Surrogate-model predictions for possibly hypothetical materials:

[ML-r2SCAN+rVV10] RbTl2AgBr4 (Cmcm): effective mass of a hole (m*_h) = 1.15 mₑ
[ML-r2SCAN] Nb15MoO40F (C2): effective mass of a hole (m*_h) = 5.7 mₑ
[ML-HSE06 with spin-orbit coupling where it matters, averaged at 300 K, over all directions] CsSeH (P4/nmm): direction-averaged hole mass from HSE06 = 1.38 mₑ
[ML-r2SCAN+U] NaNi2AtTe6 (R3): effective mass of a hole (m*_h) = 0.87 mₑ
[ML-r2SCAN+rVV10] Fr2PdSe2 (Immm): effective mass of a hole (m*_h) = 1.08 mₑ
[ML-r2SCAN+rVV10] Ba2BiMnS5 (Cmc21): effective mass of a hole (m*_h) = 3.4 mₑ
[ML-r2SCAN+rVV10] (O2)WF5 (C222): effective mass of a hole (m*_h) = 15.6 mₑ
[ML-r2SCAN+rVV10] KTb2Ag3Te5 (Cmcm): effective mass of a hole (m*_h) = 0.37 mₑ
[ML-r2SCAN] La3ReH19C13Cl4O9 (P1): effective mass of a hole (m*_h) = 28.4 mₑ
[ML-r2SCAN+U] LiWV2O7 (P21): effective mass of a hole (m*_h) = 6.1 mₑ
[ML-r2SCAN] LiFeNiF6 (P-31c): effective mass of a hole (m*_h) = 16.6 mₑ
[ML-r2SCAN+U] ScCrF5 (P-1): effective mass of a hole (m*_h) = 14.7 mₑ